Machine-learning estimates for real and hypothetical materials (not simulated directly)

[ML-r²SCAN+rVV10] PbAlBrCl₄ (#12): hole effective mass mh* = 2.08 m₀